# Estimates from a network trained on simulations for possibly hypothetical materials

[ML-DFT (r2SCAN)] (101) ZnGaAl₂SiN₅ surface in P2₁: ionisation energy = 5.58 eV
[ML-DFT (r2SCAN)] (010) La₃PdAg₂ surface in Cmmm: specific surface energy = 0.76 J m⁻²
[ML-r2SCAN with HSE06 band edges] Cu₂Al₂Te₃S in C2, Te monovacancy, in the growth that favours it most (remark: further charges may be stable): defect formation energy at mid-gap = 2.74 eV
[ML-DFT (r2SCAN)] Re-doped Cu at 450 K: segregation free energy at grain boundaries (ΔF_seg) = -0.27 eV
[ML-r2SCAN+rVV10] Cd35Cr2Ti11O72 in Pm: formation energy per atom = -1.83 eV/atom
[ML-r2SCAN+rVV10] CaY2CoBi in Pmm2: estimated bandgap = 0.00 eV
[ML-HSEsol] BaAcMg₂Bi₂As in I4̄2d: optical permittivity ε_opt = 11.6
[ML-r2SCAN+rVV10] orthorhombic InI(001) with a tetragonal PbF₄(001) overlayer (remark: this method failed a lab check): interface separation energy = 1.33 J m⁻²
[ML-DFT (r2SCAN)] SrZnSi₂As₄ in I4̄ (remark: without LO-TO splitting): highest-frequency Γ mode without LO–TO splitting = 396 1/cm
[ML-r2SCAN with hybrid band edges] amorphous Hf₀.₇In₀.₃O₁.₈₅–monolayer MoSe₂ interface (remark: a learned potential made the glass; this method failed a lab check): electron barrier height = 0.84 eV
[ML-hybrid DFT (HSE06)] Mg₃Se₂O in Immm: optical permittivity ε_opt = 5.15
[ML-DFT (r2SCAN)] Zn₄GdSbO₈ in Cmmm: average electron effective mass = 0.31 m_e
[ML-r2SCAN and PBEsol+U] YZnB₅O₁₀ in P2₁/c: static k value = 9.0
[ML-DFT (r2SCAN)] Ni₆SiGa in I4/mmm: bulk modulus K = 216 GPa
[ML-DFT (r2SCAN)] MgTi₂VN₄ in R3̄m: bulk resistivity at room temperature = 74 μΩ·cm
[ML-r2SCAN+rVV10] (011) SrGe₂S₅ surface in Pccn, from the bulk band edges: ionisation energy = 6.30 eV